# ML estimates for materials that may not exist

ML-r2SCAN with hybrid band edges run on a-La2O3/InAlAs2 (remark: a learned potential made the glass; this method failed a lab check) finished: CBO (La2O3 relative to InAlAs2) = 1.81 eV